Machine-learning estimates, not calculations

Crystal; Functional; Work of separation per unit area [J/m^2]
HfN (100) (Fm-3m)/MoO2 (001) (P42/mnm) interface; ML-estimated r²SCAN+rVV10; 3.01
Zr3AlN (001) (Cmcm)/Li (110) (Im-3m) interface; ML-estimated r²SCAN+rVV10; 1.8
PdHg (101) (P4/mmm)/AuSn4 (110) (Ccce) interface; ML-estimated r²SCAN+rVV10; 1.52
TaP (103) (I41md)/BaPd (010) (Cmcm) interface; ML-estimated r²SCAN+rVV10; 1.42